Estimates for ideal, clean interfaces

film of chalcopyrite CuInTe2(110) on SiC(110) [F-43m] by ML-estimated r²SCAN+rVV10 -> work per unit area to separate the interface into two free surfaces 1.4 J/m2
film of cubic Laves phase HfMo2(110) on C-type Lu2O3(110) by ML-estimated r²SCAN+rVV10 (remark: this method failed a lab check: work of separation) -> work per unit area to separate the interface into two free surfaces 2.3 J/m2
film of tetragonal CuAl2(211) on cubic KCl(100) by ML-estimated r²SCAN+rVV10 (remark: this method failed a lab check: work of separation) -> work per unit area to separate the interface into two free surfaces 0.3 J/m2
R-3 BiI3(01-12) on R-3m Sb2Te2Se(0001) by ML-estimated r²SCAN+rVV10 -> work per unit area to separate the interface into two free surfaces 0.2 J/m2
film of fcc Pd(110) on trigonal GaPO4(10-12) by ML-estimated r²SCAN+rVV10 (remark: this method failed a lab check: work of separation) -> work per unit area to separate the interface into two free surfaces 1.6 J/m2
film of B2 TiTc(110) on cubic TiC(100) by ML-estimated r²SCAN+rVV10 -> work per unit area to separate the interface into two free surfaces 4 J/m2
film of cubic TiW(110) [bcc (110)] on cubic SiGe(110) by ML-estimated r²SCAN+rVV10 (remark: this method failed a lab check: work of separation) -> work per unit area to separate the interface into two free surfaces 3.5 J/m2
P42/mnm CrO2(110) on P42/mnm RuO2(100) by ML-estimated r²SCAN+rVV10 -> work per unit area to separate the interface into two free surfaces 1.1 J/m2
film of hexagonal Pd2Si(0001) on tetragonal Nb21S8(100) by ML-estimated r²SCAN+rVV10 -> work per unit area to separate the interface into two free surfaces 2.9 J/m2
film of L12 NbRh3(110) on tetragonal AlGaAs2(001) [zincblende (100)] by ML-estimated r²SCAN+rVV10 (remark: this method failed a lab check: work of separation) -> work per unit area to separate the interface into two free surfaces 3.2 J/m2
P63/mmc Be(10-11) on Im-3m W(110) by ML-estimated r²SCAN+rVV10 -> work per unit area to separate the interface into two free surfaces 4.8 J/m2
film of cubic YPt3(100) on cubic YMg(110) by ML-estimated r²SCAN+rVV10 -> work per unit area to separate the interface into two free surfaces 4.5 J/m2
R-3m CuGaO2(01-12) on I-42d AgGaSe2(101) by ML-estimated r²SCAN+rVV10 -> work per unit area to separate the interface into two free surfaces 0.9 J/m2
I4/mmm SrGa4(112) on I4/mmm BaO2(001) by ML-estimated r²SCAN+rVV10 (remark: this method failed a lab check: work of separation) -> work per unit area to separate the interface into two free surfaces 1.2 J/m2
film of cubic Sc3InN(110) on rhombohedral CaCN2(01-12) by ML-estimated r²SCAN+rVV10 (remark: this method failed a lab check: work of separation) -> work per unit area to separate the interface into two free surfaces 1.3 J/m2
film of cubic Pd3Sn(110) on hexagonal Pr(0001) by ML-estimated r²SCAN+rVV10 -> work per unit area to separate the interface into two free surfaces 3.4 J/m2